Approximate values from a learned model for possibly hypothetical materials

## R-3m Bi2Te3(0001) on C2/m AlNbO4(001)
ML-r²SCAN+rVV10 results
shortest distance across: 3.28 Å

## tetragonal Cr5B3(001) deposited on orthorhombic Pd3S(001)
ML-r²SCAN+rVV10 results
shortest distance across: 2.30 Å